Estimated by a model fitted to DFT

{"compound": "HfZrO4", "space_group": "Pc", "system": "La on Hf's site next to Zn on Zr's site, an ordered alloy", "method": "surrogate HSE06", "remark": "shallow levels aren't counted", "+1/0 ionization level above the VBM [eV]": 0.58}
{"compound": "alpha-GaN", "system": "Zr atom occupying a Ga site paired with a Cr atom at an interstitial site", "method": "ML-HSE06", "energy released by the reaction Zr_Ga(+1) + Cr_i(0) → Zr_Ga–Cr_i(+1) [eV]": 0.48}
{"compound": "alpha-Al2O3", "space_group": "R-3c", "system": "Si in place of one O atom paired with a H atom at an interstitial site", "method": "ML-predicted HSE06", "remark": "shallow levels aren't counted", "E(+3/+1) − E_VBM [eV]": 2.6}
{"compound": "monoclinic HfO2", "system": "nearest-neighbour pair of a single Na atom replacing Hf and Ni on the Hf sublattice", "method": "surrogate HSE06", "binding energy with pair and constituents neutral [eV]": 1.11}
{"compound": "4H-SiC", "system": "substitutional La on the C sublattice paired with a N atom at an interstitial site", "method": "surrogate HSE06", "remark": "shallow levels aren't counted", "+1/0 level relative to the VBM [eV]": 1.58}
{"compound": "α-quartz SiO2", "space_group": "P3221", "system": "Se on O's site next to interstitial F", "method": "surrogate HSE06", "remark": "shallow levels aren't counted", "transition level above valence band (+2/+1) [eV]": 0.36}
{"compound": "Sc2O3", "system": "+1 state of interstitial Ni atoms, bixbyite", "method": "estimated r2SCAN", "migration energy [eV]": 1.03}
{"compound": "zinc-blende CdTe", "space_group": "F-43m", "system": "Cl_Te-Ti_Cd complex", "method": "ML-estimated HSE06", "remark": "shallow levels aren't counted", "+3/+1 thermodynamic level (from VBM) [eV]": 0.31}
{"compound": "Si-I", "system": "1NN complex of an extra N atom between lattice sites with Co at an interstitial site", "method": "ML-estimated HSE06", "binding energy evaluated at the valence band's top [eV]": 0.39}
{"compound": "wurtzite AlN", "space_group": "P63mc", "system": "extra, interstitial K atom beside Si substituting for Al", "method": "surrogate HSE06", "remark": "shallow levels aren't counted", "ε(+2/0) − E_V [eV]": 4.54}
{"compound": "monoclinic Ga2O3", "system": "O occupying one Ga site in the first coordination shell of the Li_Ga substitutional defect", "method": "surrogate HSE06", "binding energy (positive if they attract) (Li_Ga(-2) + O_Ga(+1) → Li_Ga–O_Ga(-1)) [eV]": 1.64}
{"compound": "zinc-blende GaAs", "system": "nearest-neighbour pair of the O-on-As substitution and one Nb atom in place of a host Ga atom", "method": "estimated HSE06", "remark": "shallow levels aren't counted", "+1/-1 charge-state transition energy above the VBM [eV]": 0.97}
{"compound": "m-ZrO2", "system": "Mg substituting for Zr paired with substitutional In on the Zr site at nearest-neighbour distance", "method": "ML-HSE06", "remark": "shallow levels aren't counted", "ε(+1/0) above the valence band maximum [eV]": 0.57}
{"compound": "bulk 2H-MoS2", "system": "Sr interstitial, q = +2", "method": "estimated r2SCAN", "migration enthalpy [eV]": 1.53}
{"compound": "bixbyite Y2O3", "system": "nearest-neighbour configuration of Be occupying one Y site and the K-on-Y substitution", "method": "ML-estimated HSE06", "remark": "shallow levels aren't counted", "ε(-2/-3) above the valence band maximum [eV]": 2.09}
{"compound": "BN", "space_group": "F-43m", "system": "Ca_B-K_i pair", "method": "estimated HSE06", "defect-pair binding energy for Ca_B(-1) + K_i(+1) → Ca_B–K_i(0) [eV]": 1.25}
{"compound": "InGaZnO4", "space_group": "P2/m", "system": "lutetium replacing an indium atom next to a vacancy on the indium site, an ordered alloy", "method": "surrogate HSE06", "fixed-charge binding energy for Lu_In(0) + v_In(-2) → Lu_In–v_In(-2) [eV]": 0.23}
{"compound": "rutile GeO2", "system": "nearest-neighbour configuration of Se at a site normally held by O and the Ga-on-Ge substitution", "method": "ML-predicted HSE06", "remark": "shallow levels aren't counted", "+4/+3 level relative to the VBM [eV]": 0.09}
{"compound": "cubic BAs", "system": "nearest-neighbor pair of an extra, interstitial K atom and interstitial Cr", "method": "estimated HSE06", "remark": "shallow levels aren't counted", "transition level above valence band (+2/+1) [eV]": 0.62}
{"compound": "orthorhombic YF3", "system": "S on the F site paired with a F vacancy [-2]", "method": "ML-estimated HSE06", "rate-limiting migration barrier [eV]": 2.19}